Estimated by a model fitted to DFT

baddeleyite-type HfO2, Sr in place of one Hf atom paired with interstitial Fe
functional: surrogate HSE06
binding energy with pair and constituents neutral: 4.95 eV

HfZrO4 (Pc), I on the O sublattice adjacent to Ba substituting for Hf, an ordered alloy
functional: surrogate HSE06
binding energy (positive if they attract) (Ba_Hf(-2) + I_O(+1) → Ba_Hf–I_O(-1)): 0.98 eV